Surrogate-model predictions

{"formula": "tetragonal FePt(101)/orthorhombic IrSi(011)", "xc": "ML-r2SCAN+rVV10", "work of separation per unit area [J m⁻²]": 3.08}
{"formula": "tetragonal MoB(001)/rhombohedral B₆As(01-12)", "xc": "ML-r2SCAN+rVV10", "remark": "this method failed a lab check: work of separation", "work of separation per unit area [J m⁻²]": 2.91}
{"formula": "rhombohedral PtTe(0001)/orthorhombic CaSO₄(100)", "xc": "ML-r2SCAN+rVV10", "remark": "this method failed a lab check: work of separation", "work of separation per unit area [J m⁻²]": 0.25}
{"formula": "cubic TmTl(100)/TiSi₂(021) (Cmcm)", "xc": "ML-r2SCAN+rVV10", "work of separation per unit area [J m⁻²]": 3.11}
{"formula": "Cmc21 Al4CO4(110) on Pnma SrCaSi(100)", "xc": "ML-r2SCAN+rVV10", "work of separation per unit area [J m⁻²]": 1.68}
{"formula": "R-3 CaSnO3(0001) on Cmc21 Mg2PN3(100)", "xc": "ML-r2SCAN+rVV10", "work of separation per unit area [J m⁻²]": 1.34}
{"formula": "Fm-3m ZrC(100) on Immm V3B4(001)", "xc": "ML-r2SCAN+rVV10", "work of separation per unit area [J m⁻²]": 3.8}
{"formula": "cubic Yb(100)/trigonal TiTe₂(0001)", "xc": "ML-r2SCAN+rVV10", "work of separation per unit area [J m⁻²]": 1.58}